A fitted model's guesses for known or invented materials (not simulated directly):

[ML-r2SCAN+rVV10] CoSi₂(111) covered by Gd₂BiO₂(001) (remark: this method failed a lab check): W_sep = 3.0 J/m^2
[ML-r2SCAN+rVV10 with HSE06 band edges] MoSi₂(110) contact on GaS(0001) (remark: this method failed a lab check): Ec − EF at the interface = 0.3 eV
[ML-r2SCAN+rVV10] matlockite-structured LaOCl(001) with a K(110) overlayer (remark: this method failed a lab check): W_sep = 0.2 J/m^2
[ML-r2SCAN+rVV10] La4Rh3Se (R-3m), (10-14) surface: surface formation energy = 1.0 J/m^2